* SiGe₃ with an amorphous Si₀.₈Al₀.₂O₁.₉ overlayer: ML-r2SCAN with hybrid band edges (remark: a learned potential made the glass; this method failed a lab check) Ec(Si₀.₈Al₀.₂O₁.₉) - Ec(SiGe₃) 3.9 eV
* InGeO (R3̄m), carriers: holes: ML-HSE06 with spin-orbit coupling where it matters, averaged at 300 K, over all directions avg. mh* at the HSE06 level 0.3 m0
* SrMo₂(VO₄)₃ (P1̄): ML-r2SCAN+U and HSE06 static dielectric constant 22
* Li₂ZnGeTe₄ (I4̄): ML-r2SCAN+rVV10 estimated band gap 1.2 eV
* Sn(SeO₃)₂ (I4/mcm): ML-r2SCAN+rVV10 average electron effective mass 0.6 m0
* monolayer WSi2N4 on Re(10-10): ML-r2SCAN+rVV10 unrelaxed W_sep 0.5 J m-2
* Ta₂Fe (Fmmm), (010) slab: ML-DFT-r2SCAN work function Φ 4.4 eV
* amorphous 70SiO₂-30WO₃ (mol%): ML-r2SCAN+rVV10 (remark: a learned potential made the glass) volumetric mass density 3.4 g cm⁻³